Machine-learning estimates, not calculations

[ML-estimated r²SCAN+rVV10] tetragonal RbN3(001) covered by tetragonal GeO2(100): work of separation = 0.5 J/m^2